These notes report only estimates from a machine-learned model of what the named methods would give, not calculations or measurements. Some random noise has been added.

When the Cr interstitial at the interface between nickel disilicide and silicon(110) (remark: an idealized interface) is treated with ML-r²SCAN, the bulk-to-interface segregation energy is about -2.20 eV.
ML-r²SCAN | the C_Ge substitutional defect at the junction of C49-TiSi2 (C49) and germanium(111) (remark: an idealized interface) | interfacial dopant segregation energy | -1.12 eV
Here the interface segregation energy (lowest-energy interface site minus semiconductor bulk site) for Se on a host lattice site in the interfacial region of rhodium silicide/SiGe(110) (remark: an idealized interface) is given by ML-r²SCAN as -2.1 eV.
For one Te atom in place of a host Si atom at the buried interface of tantalum diboride-covered silicon(111) (remark: an idealized interface), we find the ML-r²SCAN segregation energy (energy change on moving the dopant from inside the semiconductor to its most stable interface site) to be about -1.83 eV.
Density functional theory with ML-r²SCAN puts the best-site segregation energy (interface minus semiconductor interior) for interstitial W at the plane of contact between Ni3Sb and silicon(111) (remark: an idealized interface) at -2.51 eV.
ML-r²SCAN puts the energy of segregation (dopant at the optimal interface site minus dopant in the semiconductor) for yttrium monosilicide on SiGe(110) with the Ru interstitial at the interface (remark: an idealized interface) at -2.2 eV.
ML-r²SCAN segregation energy (energy change on moving the dopant from inside the semiconductor to its most stable interface site) for the Bi-on-Si substitution at the silicon(111) face beneath a layer of Ti3Rh5 (remark: an idealized interface): -1.1 eV.
The entry for an interstitial N atom at the interface between palladium (fcc) and silicon(110) (remark: an idealized interface) records the ML-r²SCAN segregation energy (dopant energy at the best interface site minus that inside the semiconductor) as -1.36 eV.
For an interstitial Mn atom placed at the V3Ir-on-germanium(100) interface (remark: an idealized interface), we find the ML-r²SCAN best-site segregation energy to be about -3.70 eV.
The ML-r²SCAN result for the dopant segregation energy (positive if the dopant prefers the semiconductor interior to every interface site) of an extra Pt atom between lattice sites at the buried interface of ErLaO3-covered silicon(100) (remark: an idealized interface; a learned potential made the glass) is -0.9 eV.
At the ML-r²SCAN level, the bulk-to-interface segregation energy for interstitial Li at the interface of hafnium silicate on silicon(100) (remark: an idealized interface; a learned potential made the glass) is about -1.9 eV.
